Surrogate-model predictions

zinc-blende AlAs (F-43m), Nb on Al's site next to a vacancy of As by ML-HSE -> association energy for $\mathrm{Nb_{Al}}^{2+}$ + $\mathrm{Va_{As}}^{+}$ -> ($\mathrm{Nb_{Al}}$–$\mathrm{Va_{As}}$)$^{3+}$ (positive = bound) 0.02 eV
sinoite (disilicon dinitride oxide), complex formed by interstitial nickel and interstitial beryllium by ML-HSE -> association energy for $\mathrm{Be_{i}}^{2+}$ + $\mathrm{Ni_{i}}^{+}$ -> ($\mathrm{Be_{i}}$–$\mathrm{Ni_{i}}$)$^{3+}$ (positive = bound) -1.44 eV
gallium nitride (GaN), complex formed by a phosphorus substitutional on gallium and an iodine substitutional on nitrogen by surrogate HSE -> association energy for $\mathrm{I_{N}}^{0}$ + $\mathrm{P_{Ga}}^{2+}$ -> ($\mathrm{I_{N}}$–$\mathrm{P_{Ga}}$)$^{2+}$ (positive = bound) 1.12 eV
2H-tungsten diselenide, complex formed by interstitial fluorine and an indium substitutional on tungsten by ML-estimated HSE -> association energy for $\mathrm{In_{W}}^{0}$ + $\mathrm{F_{i}}^{-}$ + h⁺ -> ($\mathrm{In_{W}}$–$\mathrm{F_{i}}$)$^{0}$ (positive = bound) 0.31 eV
3C-SiC (F-43m), As on Si's site next to F on Si's site by ML-estimated HSE -> association energy for p-type limit, E$_F$ = E$_v$ (positive = bound) -0.89 eV
germanium (Ge), complex formed by tellurium at a substitutional site and oxygen at a substitutional site by ML-estimated HSE -> association energy for n-type limit, E$_F$ = E$_c$ (positive = bound) 2.25 eV
monoclinic HfO2 (P21/c), Ag on Hf's site next to Te on O's site by ML-predicted HSE -> association energy for $\mathrm{Ag_{Hf}}^{-}$ + $\mathrm{Te_{O}}^{6+}$ -> ($\mathrm{Ag_{Hf}}$–$\mathrm{Te_{O}}$)$^{5+}$ (positive = bound) 4.4 eV
magnesium oxide (MgO), complex formed by interstitial sodium and a manganese substitutional on magnesium by estimated HSE -> association energy for $\mathrm{Mn_{Mg}}^{0}$ + $\mathrm{Na_{i}}^{+}$ -> ($\mathrm{Mn_{Mg}}$–$\mathrm{Na_{i}}$)$^{+}$ (positive = bound) 0.11 eV
α-alumina (#167), complex formed by a titanium substitutional on aluminum and an iron substitutional on aluminum by ML-HSE -> association energy for E$_F$ = E$_v$ + E$_g$/2 (positive = bound) 0.61 eV
zinc-blende Si$_{0.5}$Ge$_{0.5}$ (#216), complex formed by interstitial nitrogen and a vacant silicon site, ordered alloy by ML-predicted HSE -> association energy for E$_F$ = E$_v$ + E$_g$/2 (positive = bound) 1.77 eV
IGZO (InGaZnO$_4$) (#10), complex formed by a titanium substitutional on gallium and a tantalum substitutional on gallium, ordered alloy by ML-estimated HSE -> association energy for neutral pair from neutral constituents (positive = bound) -0.45 eV
rutile SnO2 (P42/mnm), C on Sn's site next to interstitial Na by ML-estimated HSE -> association energy for E$_F$ = E$_v$ + E$_g$/2 (positive = bound) 0.8 eV